These calculated values have been blurred a little, so none is exact

monoclinic HfO2 (#14), Ti–H complex (Ti_Hf–H_i) | approximate HSE06 | transition level ε(+1/0) measured from the VBM: 3.2 eV
cubic Y2O3 (#206), Hf–N complex (HfY–NO) | approximate HSE06 (remark: Hf_Y–N_O(+5) may not be converged) | transition level ε(+5/+3) measured from the VBM: 0.62 eV
bixbyite In2O3 (#206), Ti–O complex (Ti_In–O_i) | approximate HSE06 | E_bind for EF = Ev + Eg/2 (energy released on pairing): 0.9 eV
InGaZnO4 (P2/m), Al on Ga's site next to interstitial O, an ordered alloy | approximate HSE06 | E_bind for Al_Ga^0 + O_i^0 ⇌ (Al_Ga–O_i)^0 (energy released on pairing): -0.16 eV
wurtzite ZnO (P63mc), Cu on Zn's site next to Si on Zn's site | approximate HSE06 | E_bind for n-type limit, EF = Ec (energy released on pairing): 1.13 eV
hafnon (HfSiO4), N–P complex (NO–PSi) | approximate HSE06 (remark: N_O–P_Si(-4) has rearranged away from the named sites; some electrons of N_O–P_Si(-4) may be the host's own) | transition level ε(−2/−4) measured from the VBM: 6.59 eV
diamond cubic Si (Fd-3m), Pt on Si's site next to Sn on Si's site | approximate HSE06 | transition level ε(+2/+1) measured down from the CBM: 1.32 eV
ordered Hf0.5Zr0.5O2 (#7), C–Y complex (CO–YZr), ordered arrangement of the alloy atoms | approximate HSE06 | E_bind for neutral defects (energy released on pairing): 2.9 eV
C (Fd-3m), P on C's site next to P on C's site | approximate HSE06 (remark: P_C–P_C(0) has rearranged away from the named sites; the host may rearrange around P_C–P_C(0)) | E_bind for P_C^0 + P_C^0 ⇌ (P_C–P_C)^0 (energy released on pairing): 1.81 eV
wurtzite GaN (#186), Mn–vacancy complex (MnGa–VGa) | approximate HSE06 | E_bind for Mn_Ga^-1 + Vac_Ga^-1 ⇌ (Mn_Ga–Vac_Ga)^-2 (energy released on pairing): 0.55 eV
cubic ZnS, S vacancy defect (VS) | approximate HSE06 | transition level ε(0/−1) measured from the VBM: 2.9 eV
alpha-Al2O3 (R-3c), N on O's site next to a vacancy of Al | approximate HSE06 (remark: N_O–v_Al can rearrange into a lower defect) | transition level ε(−1/−3) measured down from the CBM: 5.25 eV